Machine-learning estimates for real and hypothetical materials:

Calculations on amorphous Ho<sub>0.8</sub>Sc<sub>0.2</sub>O<sub>1.09</sub>N<sub>0.27</sub>/GaN with ML-r2SCAN with hybrid band edges (remark: a learned potential made the glass; this method failed a lab check; 4f levels left out) yield an electron barrier of 1.13 eV. With ML-r2SCAN with hybrid band edges, we obtain for amorphous Ta0.9Al0.1O1.75N0.44 on GaN (remark: a learned potential made the glass; this method failed a lab check) an electron barrier of 0.88 eV. Calculations on amorphous B<sub>0.9</sub>Ba<sub>0.1</sub>Se<sub>1.24</sub>N<sub>0.14</sub>/Ga<sub>2</sub>AsSb with ML-r2SCAN with hybrid band edges (remark: a learned potential made the glass; this method failed a lab check) yield an electron barrier of 2.08 eV. With ML-r2SCAN with hybrid band edges, we obtain for amorphous Ga<sub>0.8</sub>In<sub>0.2</sub>O<sub>1.29</sub>N<sub>0.14</sub>/InGaAs<sub>2</sub> (remark: a learned potential made the glass; this method failed a lab check) an electron barrier of 0.29 eV. Calculations on amorphous B0.7Ga0.3O1.5 on 4H-SiC with ML-r2SCAN with hybrid band edges (remark: a learned potential made the glass; this method failed a lab check) yield an electron barrier of 1.51 eV. Calculations on amorphous Hf<sub>0.8</sub>Si<sub>0.2</sub>O<sub>2</sub>/SiGe<sub>3</sub> with ML-r2SCAN with hybrid band edges (remark: a learned potential made the glass; this method failed a lab check) yield an electron barrier of 2.59 eV. With ML-r2SCAN with hybrid band edges, we obtain for amorphous Al<sub>0.6</sub>Pr<sub>0.4</sub>O<sub>1.29</sub>N<sub>0.14</sub>/4H-SiC (remark: a learned potential made the glass; this method failed a lab check; 4f levels left out) an electron barrier of 0.71 eV. Calculations on amorphous Ga<sub>2</sub>O<sub>3</sub>/Ga<sub>2</sub>AsP with ML-r2SCAN with hybrid band edges (remark: a learned potential made the glass; this method failed a lab check) yield an electron barrier of -0.51 eV. With ML-r2SCAN with hybrid band edges, we obtain for amorphous Hf<sub>0.8</sub>Ga<sub>0.2</sub>O<sub>1.9</sub>/GaN (remark: a learned potential made the glass; this method failed a lab check) an electron barrier of 1.75 eV. Calculations on amorphous Be<sub>0.9</sub>Sc<sub>0.1</sub>O<sub>1.05</sub>/InAs with ML-r2SCAN with hybrid band edges (remark: a learned potential made the glass; this method failed a lab check) yield an electron barrier of 4.48 eV. With ML-r2SCAN with hybrid band edges, we obtain for amorphous Ti<sub>0.7</sub>In<sub>0.3</sub>O<sub>1.85</sub>/Si (remark: a learned potential made the glass; this method failed a lab check) an electron barrier of 0.17 eV. With ML-r2SCAN with hybrid band edges, we obtain for amorphous Ga<sub>0.6</sub>Ge<sub>0.4</sub>O<sub>1.46</sub>N<sub>0.16</sub>/GaN (remark: a learned potential made the glass; this method failed a lab check) an electron barrier of 0.58 eV. With ML-r2SCAN with hybrid band edges, we obtain for amorphous AlHoO<sub>3</sub>/monolayer MoS<sub>2</sub> (remark: a learned potential made the glass; this method failed a lab check; 4f levels left out) an electron barrier of 3.10 eV. Calculations on amorphous In0.7Ti0.3O1.65 on Ge with ML-r2SCAN with hybrid band edges (remark: a learned potential made the glass; this method failed a lab check) yield an electron barrier of 0.14 eV. With ML-r2SCAN with hybrid band edges, we obtain for amorphous AlDyO3 on GaN (remark: a learned potential made the glass; this method failed a lab check; 4f levels left out) an electron barrier of 1.90 eV. With ML-r2SCAN with hybrid band edges, we obtain for amorphous Be<sub>0.8</sub>Hf<sub>0.2</sub>O<sub>1.2</sub>/Si (remark: a learned potential made the glass; this method failed a lab check) an electron barrier of 2.24 eV. Calculations on amorphous Ga<sub>0.6</sub>Ca<sub>0.4</sub>O<sub>1.3</sub>/GaN with ML-r2SCAN with hybrid band edges (remark: a learned potential made the glass; this method failed a lab check) yield an electron barrier of 0.81 eV. Calculations on amorphous La<sub>0.9</sub>Al<sub>0.1</sub>O<sub>1.09</sub>N<sub>0.27</sub>/4H-SiC with ML-r2SCAN with hybrid band edges (remark: a learned potential made the glass; this method failed a lab check) yield an electron barrier of -0.07 eV. With ML-r2SCAN with hybrid band edges, we obtain for amorphous Al<sub>0.9</sub>Sc<sub>0.1</sub>O<sub>0.91</sub>N<sub>0.39</sub>/GaN (remark: a learned potential made the glass; this method failed a lab check) an electron barrier of 1.93 eV. Calculations on amorphous TbInO<sub>3</sub>/Si with ML-r2SCAN with hybrid band edges (remark: a learned potential made the glass; this method failed a lab check; 4f levels left out) yield an electron barrier of -0.17 eV. With ML-r2SCAN with hybrid band edges, we obtain for amorphous Lu0.7Si0.3O1.65 on InGaAs2 (remark: a learned potential made the glass; this method failed a lab check) an electron barrier of 3.19 eV. With ML-r2SCAN with hybrid band edges, we obtain for amorphous La<sub>0.6</sub>Al<sub>0.4</sub>O<sub>1.29</sub>N<sub>0.14</sub>/GaN (remark: a learned potential made the glass; this method failed a lab check) an electron barrier of 1.77 eV. With ML-r2SCAN with hybrid band edges, we obtain for amorphous Fe<sub>0.7</sub>Er<sub>0.3</sub>S<sub>1.5</sub>/GaN (remark: a learned potential made the glass; this method failed a lab check; 4f levels left out) an electron barrier of 0.96 eV. With ML-r2SCAN with hybrid band edges, we obtain for amorphous P2Ti2S9 on GaN (remark: a learned potential made the glass; this method failed a lab check) an electron barrier of 1.18 eV. Calculations on amorphous SiTiO4 on InAs with ML-r2SCAN with hybrid band edges (remark: a learned potential made the glass; this method failed a lab check) yield an electron barrier of 2.86 eV. With ML-r2SCAN with hybrid band edges, we obtain for amorphous Er<sub>0.7</sub>Sn<sub>0.3</sub>O<sub>1.65</sub>/3C-SiC (remark: a learned potential made the glass; this method failed a lab check; 4f levels left out) an electron barrier of 1.36 eV. Calculations on amorphous Tm<sub>0.9</sub>Y<sub>0.1</sub>O<sub>1.5</sub>/GaN with ML-r2SCAN with hybrid band edges (remark: a learned potential made the glass; this method failed a lab check; 4f levels left out) yield an electron barrier of 1.35 eV. With ML-r2SCAN with hybrid band edges, we obtain for amorphous Ba<sub>0.8</sub>Tm<sub>0.2</sub>O<sub>1.1</sub>/4H-SiC (remark: a learned potential made the glass; this method failed a lab check; 4f levels left out) an electron barrier of -0.40 eV. With ML-r2SCAN with hybrid band edges, we obtain for amorphous La<sub>0.6</sub>Mg<sub>0.4</sub>O<sub>1.3</sub>/GaP (remark: a learned potential made the glass; this method failed a lab check) an electron barrier of 1.31 eV. With ML-r2SCAN with hybrid band edges, we obtain for amorphous Ta<sub>0.9</sub>La<sub>0.1</sub>O<sub>2.4</sub>/GaAs (remark: a learned potential made the glass; this method failed a lab check) an electron barrier of 1.24 eV. With ML-r2SCAN with hybrid band edges, we obtain for amorphous ErYO3 on 4H-SiC (remark: a learned potential made the glass; this method failed a lab check; 4f levels left out) an electron barrier of -0.13 eV. With ML-r2SCAN with hybrid band edges, we obtain for amorphous SmO<sub>0.91</sub>N<sub>0.39</sub>/4H-SiC (remark: a learned potential made the glass; this method failed a lab check; 4f levels left out) an electron barrier of -0.54 eV.